Machine-learning estimates, not calculations

According to ML-estimated HSE06, a nearest-neighbor pair of substitutional I on the O sublattice and F at an O site in α-quartz SiO2 [P3221] has a complex binding energy for total charge +2 of -0.3 eV.